Machine-learning estimates, not calculations

When interstitial Be next to interstitial Cr in fluorite CaF2 is calculated with ML-HSE06, the stabilization energy of the pair in Be_i(+2) + Cr_i(0) → Be_i–Cr_i(+2) is 0.87 eV. When the Mg_Al-Mg_Al complex in α-Al2O3 is calculated with surrogate HSE06, the binding energy (attraction positive) for Mg_Al(0) + Mg_Al(0) → Mg_Al–Mg_Al(0) is 0.46 eV.